Calculated results with some random noise added

crystal & system & functional & result \\
\hline
SrTiO3 & +4 state of interstitial Sn, tetragonal & approximate r2SCAN & diffusion barrier (in all three dimensions) 1.79 eV \\
cubic BN & +1 state of interstitially diffusing Cl & approximate r2SCAN & migration barrier (in all three dimensions) 2.85 eV \\